Ti8GeSi7 (space group P-1) by ML-r2SCAN meta-GGA → energy of zero-point lattice vibrations 52.8 meV atom⁻¹
EuMgMnSnO$_6$ (space group Pc) by ML-r2SCAN+U → K/μ 2.10